Values estimated by a neural network for real and hypothetical materials (not first-principles results)

Ti3O3N2 (No. 8), Nb replacing Ti (Nb_{Ti}) by ML-r2SCAN with HSE06 band edges (remark: further charges may be stable) → transition level above valence band (0/-1) 2.98 eV
C7H3AgN2O2S (No. 14), missing O atom (v_{O}) by ML-r2SCAN with HSE06 band edges (remark: further charges may be stable) → transition level above valence band (0/-1) 2.19 eV
Cu2MgSiSe3S (Cm), In on Si's site by ML-hybrid DFT (HSE06) (remark: further charges may be stable) → transition level above valence band (0/-1) 0.14 eV
CdBeS2 (No. 33), Na replacing Be (Na_{Be}) by ML-r2SCAN with HSE06 band edges (remark: further charges may be stable) → transition level above valence band (0/-1) 0.70 eV
C28H30N4O2S2 (P-1), Li on N's site by ML-r2SCAN with HSE06 band edges (remark: further charges may be stable) → transition level above valence band (0/-1) 2.83 eV
NaAl3Zn2Cd3Te4Se6 (No. 82), missing Te atom (v_{Te}) by ML-DD-RSH-CAM (remark: further charges may be stable) → transition level above valence band (0/-1) 2.37 eV
copper(I) dicyanamide (No. 63), interstitial H (H_{i}) by ML-r2SCAN+rVV10 with HSE06 band edges (remark: further charges may be stable) → transition level above valence band (0/-1) 1.97 eV
SnSe2 (P-3m1), Al on Sn's site by ML-r2SCAN+rVV10 with HSE06 band edges (remark: further charges may be stable) → transition level above valence band (0/-1) 0.39 eV
Zn2TeSe (No. 160), Si replacing Te (Si_{Te}) by ML-hybrid DFT (HSE06) (remark: further charges may be stable) → transition level above valence band (0/-1) 0.59 eV
Ca2Pt3O8 (No. 166), F replacing O (F_{O}) by ML-hybrid DFT (HSE06) (remark: further charges may be stable) → transition level above valence band (0/-1) 1.95 eV
GeSeS (No. 14), O replacing S (O_{S}) by ML-hybrid DFT (HSE06) (remark: further charges may be stable) → transition level above valence band (0/-1) 2.44 eV
Rh4B6O15 (No. 146), O interstitial (O_{i}) by ML-r2SCAN with HSE06 band edges (remark: further charges may be stable) → transition level above valence band (0/-1) 1.86 eV